Surrogate-model predictions

When Fm-3m Co2FeAl (110)/Cmc21 SrBi2Ta2O9 (100) is calculated with surrogate r²SCAN+rVV10 (remark: this method failed a lab check: work of separation), the work of separation is 1.8 J/m².

We ran surrogate r²SCAN+rVV10 on P213 RuSi (100)/Pmn21 Cu2CdSiSe4 (010) and found that its work of separation is 1.3 J/m².

When a film of Ca (001) on N-ended MoN (11−20) is calculated with surrogate r²SCAN+rVV10 (remark: this method has passed no lab check, and failed one on pairs that react), the work of separation is 2.4 J/m².

We ran surrogate r²SCAN+rVV10 on P42/nmc HfO2 (001)/P-31m CdAs2O6 (10-12) and found that its work of separation is 1.2 J/m².

When P63/mmc Lu (0001)/Fm-3m LaS (100) is calculated with surrogate r²SCAN+rVV10, the work of separation is 1.6 J/m².

When P6222 NbGe2 (10-10)/Pm-3m FeNi3 (100) is calculated with surrogate r²SCAN+rVV10, the work of separation is 3.9 J/m².

When P63/mmc Tl (0001)/Fddd TiGe2 (010) is calculated with surrogate r²SCAN+rVV10, the work of separation is 1.1 J/m².

When P3121 GaAsO4 (01-12)/P3121 GeO2 (10-11) is calculated with surrogate r²SCAN+rVV10, the work of separation is 2.3 J/m².

We ran surrogate r²SCAN+rVV10 on a film of Pt (111) on HfGeO4 (112) (remark: this method failed a lab check: a work of adhesion's change between two substrates) and found that its work of separation is 1.5 J/m².

We ran surrogate r²SCAN+rVV10 on Fm-3m LiI (110)/C2/m Ga2O3 (100) and found that its work of separation is 0.3 J/m².

When P-6m2 TaN (10-10)/Pnma Li3PO4 (100) is calculated with surrogate r²SCAN+rVV10 (remark: this method failed a lab check: work of separation), the work of separation is 0.5 J/m².

When P63/mmc AuSn (10-11)/P42/mnm NiF2 (100) is calculated with surrogate r²SCAN+rVV10 (remark: this method failed a lab check: work of separation), the work of separation is 0.5 J/m².

We ran surrogate r²SCAN+rVV10 on P3121 IrGe4 (0001)/P63/mmc WS2 (0001) (remark: this method failed a lab check: work of separation) and found that its work of separation is 0.6 J/m².

When Pm-3m LaCd (110)/I41/a BaWO4 (001) is calculated with surrogate r²SCAN+rVV10 (remark: this method failed a lab check: work of separation), the work of separation is 0.8 J/m².

We ran surrogate r²SCAN+rVV10 on Im-3m Fe (110)/Pm-3m Pd3Sn (110) and found that its work of separation is 3.7 J/m².

We ran surrogate r²SCAN+rVV10 on P63/mmc WS2 (0001)/P63/mmc InSe (0001) and found that its work of separation is 0.3 J/m².

We ran surrogate r²SCAN+rVV10 on a film of Ca (001) on Mo2C (111) (remark: this method has passed no lab check, and failed one on pairs that react) and found that its work of separation is 2.2 J/m².

We ran surrogate r²SCAN+rVV10 on I4/mmm Ba2ZrO4 (001)/Fm-3m PbSe (100) and found that its work of separation is 0.9 J/m².

When Im-3m Ra (110)/Pa-3 PtAs2 (110) is calculated with surrogate r²SCAN+rVV10 (remark: this method failed a lab check: work of separation), the work of separation is 2.1 J/m².

When P213 RuSi(100) on I4/mmm Sr4As2O(001) is calculated with surrogate r²SCAN+rVV10, the work of separation is 1.9 J/m².

When P2/c GdTaO4 (001)/Pnnm FeAs2 (010) is calculated with surrogate r²SCAN+rVV10, the work of separation is 1 J/m².

When a film of Ag (111) on V2O5 (001) is calculated with surrogate r²SCAN+rVV10 (remark: this method failed a lab check: a work of adhesion's change between two substrates), the work of separation is 0.8 J/m².

We ran surrogate r²SCAN+rVV10 on Pm-3m HfRu (100)/F-43m CdTe (100) (remark: this method failed a lab check: work of separation) and found that its work of separation is 2.5 J/m².

We ran surrogate r²SCAN+rVV10 on Fm-3m Al (100)/Pm-3m YZn (100) and found that its work of separation is 2.5 J/m².